ML-r2SCAN+U gives Ba5MnFe2Si2O13 (C2/c) an energy separation to the next valence band of the same spin of 0.007 eV.
ML-r2SCAN+U predicts that CoFeO3 (P1) has an energy separation to the next valence band of the same spin of 0.072 eV.
ML-r²SCAN predicts that Ba2Ag2IrMgF14 (C2/c) has an energy separation to the next valence band of the same spin of 0.003 eV.
ML-r2SCAN+U+rVV10 gives RbScVCl6 (P-31c) an energy separation to the next valence band of the same spin of 0.000 eV.
ML-r2SCAN+U gives Mn(CO3)(O2) (P1) an energy separation to the next valence band of the same spin of 0.119 eV.
ML-r2SCAN+U gives CuCo2Cl6 (P4_2/mnm) an energy separation to the next valence band of the same spin of 0.008 eV.
ML-r2SCAN+rVV10 gives Cs8Mn4Co3SnS16 (Fddd) an energy separation to the next valence band of the same spin of 0.002 eV.
ML-r2SCAN+U+rVV10 predicts that CsNaMnBr4 (P2_1/m) has an energy separation to the next valence band of the same spin of 0.023 eV.
ML-r²SCAN gives Cu4Sc3PuS8 (R-3m) an energy separation to the next valence band of the same spin of 0.006 eV.
ML-r²SCAN gives V3Cu2Ag2SbO13 (I-4) an energy separation to the next valence band of the same spin of 0.011 eV.
ML-r2SCAN+U predicts that Ga4Fe2O9 (P-3c1) has an energy separation to the next valence band of the same spin of 0.002 eV.
ML-r²SCAN predicts that Na2ScNp3O12 (C2/m) has an energy separation to the next valence band of the same spin of 0.344 eV.
ML-r2SCAN+rVV10 gives CuSn(NH3)2(OH)6 (P-1) an energy separation to the next valence band of the same spin of 0.379 eV.
ML-r2SCAN+U gives LiCa2Mn2Si5O14(OH) (P-1) an energy separation to the next valence band of the same spin of 0.014 eV.
ML-r2SCAN+rVV10 predicts that Sm3GdBr4Cl12 (P212121) has an energy separation to the next valence band of the same spin of 0.003 eV.
ML-r2SCAN+U+rVV10 predicts that Tl4CuI6 (P4/mnc) has an energy separation to the next valence band of the same spin of 0.015 eV.
ML-r2SCAN+U gives Ac3FeAl2O9 (P-3m1) an energy separation to the next valence band of the same spin of 0.002 eV.
ML-r2SCAN+U gives ScMn5O8 (I-4m2) an energy separation to the next valence band of the same spin of 0.023 eV.
ML-r2SCAN+U predicts that Na5Co2MnO8 (P1) has an energy separation to the next valence band of the same spin of 0.046 eV.
ML-r2SCAN+U predicts that sodium cobalt diphosphate (Na2CoP2O7) (P-42_1m) has an energy separation to the next valence band of the same spin of 0.006 eV.
ML-r2SCAN+U gives K4Mg3MnF12 (Im-3m) an energy separation to the next valence band of the same spin of 0.006 eV.
ML-r2SCAN+U predicts that Mg12FeO13 (R-3) has an energy separation to the next valence band of the same spin of 1.453 eV.
ML-r²SCAN gives Li3CaVN3 (R-3) an energy separation to the next valence band of the same spin of 0.123 eV.
ML-r2SCAN+U gives Ti2Ir4O7F8 (P3m1) an energy separation to the next valence band of the same spin of 0.024 eV.